amorphous tantalum-germanium-tellurium (6 at.% Ta, 25 at.% Ge and 69 at.% Te) | ML-r2SCAN+D3 (remark: a learned potential made the glass) | formation energy per atom 0.0 eV per atom
amorphous Al33Si33Ti18Y16 oxynitride with 22% N | ML-r²SCAN (remark: a learned potential made the glass) | formation energy per atom -2.7 eV per atom
amorphous Si61Al30Mg5Ti4 oxide | ML-r²SCAN (remark: a learned potential made the glass) | formation energy per atom -3.0 eV per atom
amorphous Sb80Ta16Y4 oxynitride with 39% N | ML-r²SCAN (remark: a learned potential made the glass) | formation energy per atom -1.3 eV per atom
amorphous Si71La29 oxynitride with 14% N | ML-r²SCAN (remark: a learned potential made the glass) | formation energy per atom -2.9 eV per atom
amorphous Si29.1Mg7.3O59.8N3.8 | ML-r²SCAN (remark: a learned potential made the glass) | formation energy per atom -2.8 eV per atom
amorphous Si27Y5.6Sr2.5O64.9 | ML-r²SCAN (remark: a learned potential made the glass) | formation energy per atom -3.1 eV per atom
amorphous silicon-arsenic-antimony-tellurium-sulfur (7 at.% Si, 26 at.% As, 20 at.% Sb, 30 at.% Te and 17 at.% S) | ML-r2SCAN+D3 (remark: a learned potential made the glass) | formation energy per atom 0.0 eV per atom
amorphous Al21.8Si17.1O49.5N11.6 | ML-r²SCAN (remark: a learned potential made the glass) | formation energy per atom -2.6 eV per atom
amorphous germanium-arsenic-tellurium-selenium (24 at.% Ge, 17 at.% As, 49 at.% Te and 10 at.% Se) | ML-r2SCAN+D3 (remark: a learned potential made the glass) | formation energy per atom 0.1 eV per atom
amorphous gallium-antimony-tellurium (20 at.% Ga, 34 at.% Sb and 46 at.% Te) | ML-r2SCAN+D3 (remark: a learned potential made the glass) | formation energy per atom -0.1 eV per atom
amorphous Si41Sc38Ti21 oxynitride with 40% N | ML-r²SCAN (remark: a learned potential made the glass) | formation energy per atom -2.4 eV per atom
amorphous germanium-silicon-selenium (22 at.% Ge, 29 at.% Si and 49 at.% Se) | ML-r2SCAN+D3 (remark: a learned potential made the glass) | formation energy per atom -0.2 eV per atom
amorphous Si20.7Ta10.9Al4.7O39.5N24.2 | ML-r²SCAN (remark: a learned potential made the glass) | formation energy per atom -2.1 eV per atom
amorphous germanium-antimony-selenium (29 at.% Ge, 8 at.% Sb and 63 at.% Se) | ML-r2SCAN+D3 (remark: a learned potential made the glass) | formation energy per atom -0.2 eV per atom
amorphous germanium-silicon-antimony-tellurium-selenium (22 at.% Ge, 6 at.% Si, 11 at.% Sb, 12 at.% Te and 49 at.% Se) | ML-r2SCAN+D3 (remark: a learned potential made the glass) | formation energy per atom -0.2 eV per atom
amorphous Sc56Al25Si13Ti6 oxide | ML-r²SCAN (remark: a learned potential made the glass) | formation energy per atom -3.4 eV per atom
amorphous Si18.7Sr17.1Al4O60.3 | ML-r²SCAN (remark: a learned potential made the glass) | formation energy per atom -3.2 eV per atom
amorphous silicon-antimony-tellurium-selenium (37 at.% Si, 21 at.% Sb, 7 at.% Te and 35 at.% Se) | ML-r2SCAN+D3 (remark: a learned potential made the glass) | formation energy per atom -0.1 eV per atom
amorphous germanium-silicon-arsenic-selenium-sulfur (24 at.% Ge, 6 at.% Si, 9 at.% As, 41 at.% Se and 20 at.% S) | ML-r2SCAN+D3 (remark: a learned potential made the glass) | formation energy per atom -0.2 eV per atom
amorphous Y18.1Si16.1Sc5.1O47.9N12.7 | ML-r²SCAN (remark: a learned potential made the glass) | formation energy per atom -3.0 eV per atom
amorphous Si21.6Sr11.8Mg5.9O60.8 | ML-r²SCAN (remark: a learned potential made the glass) | formation energy per atom -3.1 eV per atom
amorphous As76Y24 oxynitride with 7% N | ML-r²SCAN (remark: a learned potential made the glass) | formation energy per atom -2.2 eV per atom
amorphous Si15.3Ti12.6Y10.3O42.6N19.1 | ML-r²SCAN (remark: a learned potential made the glass) | formation energy per atom -2.6 eV per atom